compound & symmetry & functional & result \\
\hline
Al$_2$MoRh$_3$ & P4/mmm & ML-r2SCAN & bulk modulus under hydrostatic loading 242 GPa \\
Ba$_4$CaTe$_5$ & I4/mmm & ML-r2SCAN+rVV10 & zero-point energy (ZPE) 16.2 meV per atom \\